MgZrAg in P4/nmm by ML-r2SCAN → predicted bandgap energy 0.00 eV
Sr15Ni5O4F32 in R3c by ML-r2SCAN+U → predicted bandgap energy 3.87 eV
Cl₈TlV₂ in C2/m by ML-r2SCAN+U+rVV10 → predicted bandgap energy 0.00 eV
Bi₂PdV in P2₁ by ML-r2SCAN → predicted bandgap energy 0.00 eV